Surrogate-model predictions

{"formula": "YB₁₂(100) deposited on K₂PtS₂(011)", "xc": "ML-estimated r²SCAN+rVV10", "remark": "this method failed a lab check: work of separation", "interface separation energy [J m⁻²]": 0.3}
{"formula": "P4/mmm NbRu(110) on P63mc InN(10-10)", "xc": "ML-estimated r²SCAN+rVV10", "remark": "this method failed a lab check: work of separation", "interface separation energy [J m⁻²]": 3.5}
{"formula": "Pmmn TaNi3(100) on P21/m MoTe2(001)", "xc": "ML-estimated r²SCAN+rVV10", "interface separation energy [J m⁻²]": 1.6}
{"formula": "Ti₃InN(100) deposited on PtS₂(0001)", "xc": "ML-estimated r²SCAN+rVV10", "remark": "this method failed a lab check: work of separation", "interface separation energy [J m⁻²]": 2.3}
{"formula": "La₁₀Si₈O₃(101̄0) deposited on Ta₂GaC(0001)", "xc": "ML-estimated r²SCAN+rVV10", "interface separation energy [J m⁻²]": 3.1}
{"formula": "Th(100) deposited on YMg(110)", "xc": "ML-estimated r²SCAN+rVV10", "interface separation energy [J m⁻²]": 1.9}
{"formula": "Pnma Nb2C(201) on R-3m RbSmO2(0001)", "xc": "ML-estimated r²SCAN+rVV10", "remark": "this method failed a lab check: work of separation", "interface separation energy [J m⁻²]": 0.5}
{"formula": "Ru(0001) deposited on Ag₂BaSnS₄(010)", "xc": "ML-estimated r²SCAN+rVV10", "remark": "this method failed a lab check: work of separation", "interface separation energy [J m⁻²]": 2.2}
{"formula": "Na(110)/Li₂O(111) (antifluorite type) interface", "xc": "ML-estimated r²SCAN+rVV10", "remark": "this method failed a lab check: a work of adhesion's change between two substrates", "work of interfacial separation per unit area [J m⁻²]": 0.2}
{"formula": "V₂GaC(0001) deposited on ScAl₃(100)", "xc": "ML-estimated r²SCAN+rVV10", "interface separation energy [J m⁻²]": 4.2}
{"formula": "TiC(100) deposited on Sb(0001)", "xc": "ML-estimated r²SCAN+rVV10", "interface separation energy [J m⁻²]": 0.7}
{"formula": "Ti₃Se₄(101̄0) deposited on Pd₂B(110)", "xc": "ML-estimated r²SCAN+rVV10", "interface separation energy [J m⁻²]": 1.7}